non-crystalline Sn–B–N–H (38 at.% Sn, 12 at.% B, 17 at.% N and 33 at.% H, 1.844 g/cm3) | ML-r2SCAN+rVV10 (remark: a learned potential made the glass) | Young's modulus E 44.2 GPa
InGaO₃(0001) (P6₃/mmc) covered by Ba₃V₂O₈(0001) (R3̄m) | ML-r2SCAN+rVV10 with HSE06 band edges | band offset VBM(Ba₃V₂O₈) − VBM(InGaO₃) 2.56 eV
amorphous Al47Si41La12 oxide | ML-r²SCAN (remark: a learned potential made the glass) | formation energy per atom (ΔE_f) -3.12 eV/atom
film of Nb(110) on MgO(001) (rock salt structure) | ML-r2SCAN+rVV10 with HSE06 band edges | electron injection barrier 2.60 eV
PbCu₂O₂ (#15), (112̄) slab | ML-r²SCAN | ionization energy 4.45 eV
Y₃MgCoIr₆Rh₇ (#71) | ML-r2SCAN, from the Fermi surface | mean plasma energy ħω_p 3.45 eV
AgGaAs₂Se₆ (2L) | ML-r2SCAN+rVV10 (remark: this method failed a lab check) | separation energy per unit area 0.278 J m-2
CaZrGe₂O₇ (#2) | ML-r²SCAN | ion-clamped dielectric constant (r²SCAN) 3.56